Rough figures, taken from calculations and perturbed at random.

With exchange and correlation described by approximate HSE, the E_b (energy cost of separating the pair) for neutral pair from neutral constituents for nitrogen on the carbon site neighboring boron on the silicon site in 4H-SiC is about 4.0 eV.
Modelling Te on As's site next to a vacancy of Al in zinc-blende AlAs (F-43m) (remark: v_Al can rearrange into a lower defect) with approximate HSE, one finds that the E_b (energy cost of separating the pair) for neutral pair from neutral constituents is 2.86 eV.
The approximate r²SCAN result for the migration barrier in the (0 0 1) plane of the platinum–vacancy pair moving on the titanium sublattice in Ti (P63/mmc, #194, hcp) is 1.11 eV.
The entry for AlP(001) contacted by YNi3 (remark: this method failed its lab check) records the approximate r2SCAN with HSE06 band edges Schottky barrier height for electrons as about 0.3 eV.
System: the silicon–vacancy pair moving on the silver sublattice in Ag (Fm-3m, #225, fcc); functional: approximate r²SCAN; impurity-vacancy binding energy (positive for attraction): 0.14 eV.
